Calculated results with some random noise added

Crystal, Symmetry, System, Theory, Remark, Result
monoclinic HfO2, P21/c, first-neighbour pair formed by Ti occupying one Hf site and an interstitial F atom, approximate HSE06, Ti_Hf–F_i can rearrange into a lower defect, -2/-3 thermodynamic level below the CBM 0.49 eV
wurtzite AlN, P63mc, Al vacancy, approximate HSE06, v_Al can rearrange into a lower defect, depth of the -1/-2 level below the CBM 3.48 eV